formula & method & remark & valence-band offset (first layer minus the second layer) [eV] \\
\hline
Ga$_{0.0625}$In$_{0.9375}$As/Ga$_{0.75}$In$_{0.25}$As grown on InP$_{0.9375}$Sb$_{0.0625}$(001) & ML-HSE06 + spin-orbit coupling & this method failed a lab check & -0.03 \\
Al0.9375Ga0.0625As0.8125P0.1875/Zn0.125Mg0.875S on Zn0.4375Mg0.5625Se(001) & ML-HSE06 + spin-orbit coupling & this method failed a lab check & 1.97 \\